Compound & Symmetry & Theory & Predicted E_gap [eV] \\
\hline
Sr₂Ca₂H₆Ir & R3̄c, #167 & ML-HSE & 0.0 \\
Na₃GeAlSi₂O₈ & P2₁2₁2, #18 & ML-DD-r2SCANH & 6.9 \\
Pt₂HfSb & P6₃/mmc, #194 & ML-HSE & 0.0 \\
Hf₃ThBa₄O₁₂ & P4/mnc, #128 & ML-HSE & 5.2 \\
Cs₄SbO₅ & C2, #5 & ML-HSE & 2.2 \\
Sn₃Al₆Sr₃Te₁₄Se & C222₁, #20 & ML-HSE & 1.7 \\
ordered Sr₀.₃₇₅Ca₀.₆₂₅Te & R3̄m, #166 & ML-HSE & 2.3 \\
GaScO₂ & Pmc2₁, #26 & ML-HSE & 0.0 \\
Ta₃Mg₂GdO₁₁ & P1, #1 & ML-HSE & 5.4 \\
Fe₇O₁₂H₄ & Cm, #8 & ML-HSE & 1.8 \\
Ca₃K₂Si₅GeO₁₂ & P1̄, #2 & ML-HSE & 3.8 \\
Sc(CH₃PO₃)F·H₂O & P2₁2₁2₁, #19 & ML-HSE & 7.0 \\
SnAl₂ZnN₄ & Pc, #7 & ML-GW (G₀W₀@r2SCAN) & 3.5 \\
K₂BrF₈ & C2/m, #12 & ML-DD-RSH-CAM with spin-orbit coupling & 7.1 \\
V₄CoCuS₈ & F4̄3m, #216 & ML-HSE & 0.3 \\
NaFO₂·3H₂O & P1̄, #2 & ML-HSE & 5.3 \\
Re₂ScO₆ & P2₁/c, #14 & ML-HSE & 0.1 \\
Ba₂SiTe₃ & P6̄, #174 & ML-HSE & 1.9 \\
RuHf₃Sr₄O₁₂ & P4/mmm, #123 & ML-HSE & 1.5 \\
Zn₂MgN₂ & P3̄m1, #164 & ML-G0W0 with spin-orbit coupling & 1.3 \\
MoO₂H & I4/m, #87 & ML-HSE & 2.6 \\
LaKTeS & R3m, #160 & ML-HSE & 2.4 \\
AuAlSb2Se6 & C2 & ML-HSE & 0.9 \\
RbLi2P & Pmmn & ML-GW (G₀W₀@r2SCAN) & 2.1 \\
Ir₃Ra₂O₉ & Pm, #6 & ML-HSE & 0.2 \\
Ga₂ZrO₅ & P3₁21, #152 & ML-HSE & 5.0 \\
C2H5LiO2 & Pbca & ML-HSE & 7.0 \\
Fe₇Co₃LiGeO₁₆ & R3m, #160 & ML-HSE & 2.0 \\
Hf3BeAl4Sb3PO23 & Pnma & ML-HSE & 4.8 \\
Li5YF8 & P4332 & ML-HSE & 9.8 \\
Gd₂Cl₅ & P2₁/m, #11 & ML-HSE & 1.3 \\
Cu₂Pd₆Ga & Fmmm, #69 & ML-HSE & 0.0 \\